A fitted model's guesses for possibly hypothetical materials (not simulated directly):

Q: What does ML-DFT-r2SCAN give for P in hcp Co at 500 K?
A: The free energy of segregation to grain boundaries is -0.8 eV.

Task: estimate the ML-DFT-r2SCAN result for a neutral O vacancy in YTa2O5N in Pna21 (O-rich).
Answer: formation energy 6.2 eV

Task: estimate the ML model of the study of adsorption in HSE06 (starting from r2SCAN's structures) result for a (0 0 1)-oriented surface of Hf5ZrN6 in C2/m.
Answer: adsorption energy of H by HSE06 -1.1 eV

Q: What does an ML model of the study of adsorption in HSE06 (starting from r2SCAN's structures) give for a (1 1 1)-oriented surface of CdS in Fm-3m?
A: The adsorption energy of H by HSE06 is 0.4 eV.

Q: What does ML-DFT-r2SCAN give for Sc6Fe14Cu6Ge3C6 in C2/m?
A: The plasma frequency is 1.6 eV.

Q: What does ML-HSE06 + spin-orbit coupling give for In0.1875Ga0.8125P/Al0.0625In0.9375As on Ge(110) (remark: this method failed a lab check)?
A: The hole barrier from the first layer into the second is -0.8 eV.

Q: What does ML-DFT-r2SCAN give for SrY2Se4 in C2/m?
A: The hole mass is 0.8 m_e.

Q: What does ML-r2SCAN+rVV10 give for BaSb2O4 in C2/m?
A: The hole mass is 1.9 m_e.

Q: What does ML-DFT-r2SCAN give for TaW2CPt4 in Cmmm?
A: The bulk modulus is 304 GPa.

Task: estimate the ML-DFT-r2SCAN result for Cr2Nb2O11 in R-3m.
Answer: shear modulus 28 GPa

Q: What does ML-HSE06 on a learned potential's paths give for Lu migration by the vacancy mechanism in LuSiBO5 in P21/c (charge: 1, path: the easiest)?
A: The migration barrier is 2.7 eV.

Q: What does ML-DFT-r2SCAN give for Sn3Ir2PdAu6 in R3m?
A: The plasma frequency is 4.8 eV.

Task: estimate the ML-DFT-r2SCAN result for the (110) surface of Al3O4(OH) in P1.
Answer: ionization potential 6.5 eV

Q: What does ML-DFT-r2SCAN give for Ca2Pd3PtGe4 in P-4m2?
A: The plasma frequency is 5.0 eV.

Task: estimate the ML-DFT-r2SCAN result for crystalline Zr on amorphous HfSiO4 with 7 O/nm² between them (remark: a learned potential made the glass; this method failed a lab check).
Answer: effective work function 3.9 eV

Q: What does ML-DFT-r2SCAN give for PdGa on BeTe(001)?
A: The interface energy is 1.0 J/m².

Task: estimate the ML-r2SCAN+rVV10 result for Er2NiRhAs2 in P-6m2.
Answer: bulk modulus 126 GPa

Task: estimate the ML-r2SCAN+rVV10 with HSE06 band edges result for the FeSe2(101)/CaF2(110) interface.
Answer: valence offset (film less substrate) 3.6 eV

Q: What does ML-DFT-r2SCAN give for Ca2InZn4Ge3 in P-4m2?
A: The plasma frequency is 4.3 eV.

Task: estimate the ML-r2SCAN with HSE06 band edges result for a H interstitial (H_i) in Li3Zn2SbO6 in C2/m (growth conditions most conducive to defect formation) (remark: further charges may be stable).
Answer: formation energy with Fermi level in mid gap 0.7 eV

Q: What does ML-r2SCAN+rVV10 with HSE06 band edges give for monolayer PdS2/ZrC(100) (remark: this method failed a lab check)?
A: The electron barrier is 0.5 eV.

Task: estimate the ML-HSE06 + spin-orbit coupling result for the InGaP (In fraction 0.9375)/Hg0.25Cd0.75S0.875Te0.125 interface on a (001) InAs substrate (remark: this method failed a lab check).
Answer: electron barrier from the first layer into the second -0.3 eV

Task: estimate the ML-DFT-r2SCAN result for the a-SiO2/a-HfO2 heterostructure with a ternary oxide interlayer of 50 cation% Be and 50 cation% V at a cation sheet density of 3.6×10¹⁴ cm⁻² (remark: a learned potential made the glass; this method failed a lab check; the HfO2 is largely crystalline).
Answer: threshold shift -0.01 V

Q: What does ML-r2SCAN+rVV10 give for bilayer CoS (remark: this method failed a lab check)?
A: The work of separation is 0.41 J/m².

Q: What does ML-DFT-r2SCAN give for Rb3K2OsO6 in C2 (remark: without LO-TO splitting)?
A: The highest zone-center phonon frequency is 732 cm⁻¹.

Task: estimate the ML-r2SCAN with HSE06 band edges result for substitutional Br on the Se site (Br_Se) in LaLiSe2 in P2_1/c (growth conditions most conducive to defect formation) (remark: further charges may be stable).
Answer: formation energy with Fermi level in mid gap -0.5 eV

Q: What does ML-DFT-r2SCAN give for amorphous Sb16Ge20Se64 (remark: a learned potential made the glass)?
A: The static dielectric constant is 13.

Q: What does ML-r2SCAN with HSE06's shift give for a-HZO (Zr:Hf = 84:16) (remark: a learned potential made the glass; this method failed a lab check)?
A: The predicted Tauc gap is 5.1 eV.

Q: What does ML-DFT-r2SCAN give for a (1 2 0)-oriented surface of Sr3AlO4 in Pmn2_1?
A: The surface energy is 0.6 J/m².

Task: estimate the ML-r2SCAN+rVV10 with HSE06 band edges result for the CaCl2(010)/Au2O3(010) interface.
Answer: valence offset (film less substrate) -0.8 eV

Q: What does ML-DFT-r2SCAN give for MoOsIr2 in P2/m?
A: The predicted band gap is 0.0 eV.

Task: estimate the ML-r2SCAN+rVV10, from the Fermi surface result for Au2Ni3 in Fdd2.
Answer: mean plasma frequency 4.5 eV